Task: estimate the ML-DFT (r2SCAN) result for monoclinic LiTa$_{3}$ZnPt$_{5}$(1 0 $\bar{3}$) surface [P2$_{1}$].
Answer: surface energy σ 1.98 J m-2

Q: What does ML-r2SCAN+rVV10 give for amorphous Al38B34Zn28 oxide (remark: a learned potential made the glass)?
A: The energy of formation ΔE$_{f}$ is -2.58 eV/atom.